crystal & space group & system & functional & remark & result \\
\hline
Hf$_{21.1}$Zr$_{10.5}$Bi$_{3.5}$O$_{57.8}$N$_{7.1}$ glass & - & - & ML-r2SCAN with HSE06's shift & a learned potential made the glass; this method failed a lab check & estimated Tauc gap 3.81 eV \\
ZrO$_{2}$–largely disordered AlTl interface, with 4.5 O/nm² at the interface & - & - & ML-r²SCAN & a learned potential made the glass & unrelaxed work of separation 3.01 J/m² \\
SrLa$_{2}$F$_{8}$ & C2 & - & ML-HSE06 & - & estimated band gap 9.29 eV \\
arsenic-tellurium-selenium glass (23 at.% As, 31 at.% Te and 46 at.% Se) & - & - & ML-r2SCAN+rVV10 & a learned potential made the glass & Young's modulus 16.0 GPa \\
MnB$_{12}$H$_{12}$ & P4$_{2}$/m & - & ML-HSE06 & - & estimated band gap 4.70 eV \\
La2NiSnO6 & P21/c & at 300 K & ML-r2SCAN+U & - & isotopically pure lattice thermal conductivity 4.6 W/(m K) \\
SrIn$_{6}$Ru$_{2}$O$_{11}$ & P6/mmm & - & ML-r²SCAN & - & phonon-limited resistivity at 300 K 67 μΩ cm \\
Zr6PdIn & P4/mmm & - & ML-HSE06 & - & estimated band gap 0.00 eV \\
CaMnAl$_{2}$O$_{6}$(210) slab & P2$_{1}$2$_{1}$2$_{1}$ & - & ML-r2SCAN+U+rVV10 & - & ionization energy 6.32 eV \\
CuAlO$_{2}$(01$\bar{1}$2)–Ba(110) interface & - & - & ML-r2SCAN+rVV10 & this method failed a lab check & work of separation 1.22 J/m² \\
bilayer CoNiTe4 & - & - & ML-r2SCAN+rVV10 & this method failed a lab check & work of separation 0.713 J/m² \\
Hf$_{2}$Ge & P$\bar{6}$2m & - & ML-HSE06 & - & estimated band gap 0.00 eV \\
La$_{x}$Y$_{1-x}$ScO$_{3}$ (x = 0.5)/Ba$_{0.5}$Sr$_{0.5}$Zr$_{0.75}$Sn$_{0.25}$O$_{3}$ heterojunction (substrate: Ba$_{0.5}$Pb$_{0.5}$ZrO$_{3}$(001)) & - & - & an ML model of a dielectric-dependent hybrid with spin–orbit coupling & this method failed a lab check & hole barrier from the first layer into the second 0.51 eV \\
LaAuSn & P63/mmc & (10-12) surface & ML-r2SCAN+rVV10 & - & work function 3.57 eV \\
Ag$_{8}$Sb$_{3}$IrRh$_{21}$ & Fm$\bar{3}$m & - & ML-r²SCAN & - & shear modulus 75 GPa \\
SrO(110)–Ni(001) interface & - & - & ML-r2SCAN+rVV10 & this method failed a lab check & work of separation 1.74 J/m² \\
PbWO$_{4}$(001)–Sb(0001) interface & - & - & ML-r2SCAN+rVV10 & this method failed a lab check & work of separation 0.29 J/m² \\
Al$_{18.1}$Si$_{15.2}$La$_{3.7}$O$_{63}$ glass & - & - & ML-HSE06 & a learned potential made the glass & estimated gap with tail states 5.56 eV \\
K16PdGe7Cl46 & I4/mmm & (100) surface & ML-r2SCAN+rVV10 & - & surface energy 0.21 J/m2 \\
wurtzite-stannite Cu$_{2}$MgSiSe$_{4}$ & - & $\mathrm{Al_{Si}}$ & ML-r2SCAN with HSE06 band edges & further charges may be stable & transition level above valence band (0/-1) 0.09 eV \\
Y$_{2}$ZnHg$_{2}$O$_{5}$ & R3 & - & ML-r²SCAN & - & mean linear thermal expansion at 300 K 4.9 ppm/K \\
paraelectric SBT & I4/mmm & - & ML-r²SCAN & - & electronic permittivity 5.47 \\
GaAs$_{1-x}$P$_{x}$ (x = 0.0625)/Al$_{x}$Ga$_{1-x}$As (x = 0.3125) heterojunction (substrate: InAs(001)) & - & - & ML-HSE06 with spin–orbit coupling & this method failed a lab check & electron barrier from the first layer into the second 0.28 eV \\
Ni$_{4}$Pd$_{4}$Cu & I4/mmm & - & ML-r²SCAN & - & bulk modulus 186 GPa \\